amorphous Ti36Nb33Pb16Si15 oxide | ML-DFT (r2SCAN) (remark: a learned potential made the glass) | static relative permittivity ε_r: 21.1
monoclinic GaNb4MgC25 (C2, #5) | ML-DFT (r2SCAN) | estimated energy band gap: 0.00 eV
Ge2N (P-1) | ML-DFT (r2SCAN) | ΔE_f: 0.03 eV per atom
orthorhombic Ca5Sb4 (Cmce, #64) | ML-r2SCAN+rVV10 | bulk elastic modulus: 41.8 GPa